Estimated by a model fitted to DFT

According to ML-predicted HSE06, the Be_Ti-Sc_Ti complex in tetragonal SrTiO3 has a binding energy (attraction positive) for Be_Ti(0) + Sc_Ti(-1) + h⁺ → Be_Ti–Sc_Ti(0) of 0.43 eV.
According to ML-estimated HSE06, the first-neighbour pair formed by the C-on-F substitution and Na at a site normally held by Ca in cubic CaF2 has a binding energy (positive if they attract) (C_F(0) + Na_Ca(-1) → C_F–Na_Ca(-1)) of 0.28 eV.
At the estimated HSE06 level, the first-neighbour pair formed by a single S atom replacing O and substitutional Sn on the Zr site in monoclinic ZrO2 shows a binding energy of the pair in charge state +4 of 0.6 eV.
According to estimated HSE06, the Nb_Mo-V_S pair in molybdenite (MoS2) (P63/mmc) has a complex binding energy for total charge -2 of -0.51 eV.
At the ML-estimated HSE06 level, Sb replacing a Ge atom paired with interstitial Mn in rutile GeO2 shows an energy gain upon Sb_Ge(+1) + Mn_i(+4) → Sb_Ge–Mn_i(+5) of -1.62 eV.
According to ML-predicted HSE06, Se occupying one N site with an interstitial Fe atom as its nearest neighbour in wurtzite GaN (P63mc) has a binding energy (positive if they attract) (Fermi level at the conduction band's bottom) of 0.1 eV.
At the ML-predicted HSE06 level, Si substituting for As in the first coordination shell of N at an interstitial site in zinc-blende BAs shows a complex binding energy, Si_As(-1) + N_i(0) → Si_As–N_i(-1) of 0.45 eV.
According to ML-estimated HSE06, the Y-on-In substitution and Si occupying one Ga site on neighbouring sites in crystalline InGaZnO4, with Ga and Zn ordered in rows has a reaction energy gain for Si_Ga(+1) + Y_In(0) → Si_Ga–Y_In(+1) of 0.11 eV.
According to ML-estimated HSE06, O at an interstitial site adjacent to substitutional Si on the Ga site in zinc-blende GaAs has a binding energy when E_F lies at the valence band's top of 0.32 eV.
At the ML-HSE06 level, interstitial oxygen beside sulfur in place of one silicon atom in zinc-blende SiGe (F-43m) (an ordered alloy) shows a binding energy (positive if they attract) (S_Si(0) + O_i(0) → S_Si–O_i(0)) of 0.51 eV.
According to ML-predicted HSE06, Mg substituting for Al in the first coordination shell of one Mn atom in place of a host Al atom in 2H-AlN has an energy released by the reaction Mg_Al(-1) + Mn_Al(-1) → Mg_Al–Mn_Al(-2) of -0.56 eV.
At the ML-HSE06 level, Se substituting for O with Li occupying one Hf site as its nearest neighbour in monoclinic HfO2 shows a binding energy of the pair in charge state -1 of 3.33 eV.
At the estimated HSE06 level, a P atom occupying an O site beside Ca on the Sn site in rutile SnO2 shows a binding energy (positive if they attract) (Ca_Sn(-2) + P_O(+3) → Ca_Sn–P_O(+1)) of 3.58 eV.
At the ML-HSE06 level, one Hf atom in place of a host In atom next to S on the P sublattice in zinc-blende InP shows a neutral-state association energy of -0.35 eV.
According to estimated HSE06, a nearest-neighbor pair of a Be_Al substitution and a Be_Al substitution in alpha-Al2O3 has a binding energy (positive if they attract) (Fermi level at the valence band's top) of -0.02 eV.
At the estimated HSE06 level, the Sc_Al substitutional defect next to an empty Al lattice site in zinc-blende AlAs shows a binding energy (attraction positive) for Sc_Al(0) + v_Al(+1) → Sc_Al–v_Al(+1) of 0.15 eV.